Predictions of a model fitted to DFT for materials that may not exist (not simulated directly):

Formula	Space group	Functional	Cell volume per atom [Å³/atom]
tetragonal BaCMn2Si2	No. 123	ML-DFT (r2SCAN)	17
tetragonal thulium pyrogermanate	-	ML-DFT (r2SCAN)	13
monoclinic HfIn5N5	No. 12	ML-DFT (r2SCAN)	16
hexagonal Ga2La7Ru5	No. 191	ML-DFT (r2SCAN)	24
orthorhombic Ac3Bi4Sc	No. 65	ML-DFT (r2SCAN)	38
rhombohedral Bi29K2Sr4Zn5	No. 146	ML-r2SCAN+rVV10	33
tetragonal Au4Cu7Ni	No. 139	ML-DFT (r2SCAN)	13
tetragonal Cr5RuSc	No. 123	ML-DFT (r2SCAN)	15
tetragonal Al4HoMg8	No. 139	ML-DFT (r2SCAN)	21
orthorhombic BMnPbY2	No. 35	ML-r2SCAN+rVV10	21
CuHg2GaTe4	I-4	ML-r2SCAN+rVV10	31
orthorhombic CoCrNiV	No. 25	ML-DFT (r2SCAN)	12
Pt2Te	Cmcm	ML-r2SCAN+rVV10	20
hexagonal Au9Ga3La3Mg21Se21Zn14	No. 189	ML-DFT (r2SCAN)	21
monoclinic C6CuFeNb5Ni	No. 8	ML-DFT (r2SCAN)	11
tetragonal Co3GaGe4La4	No. 139	ML-DFT (r2SCAN)	22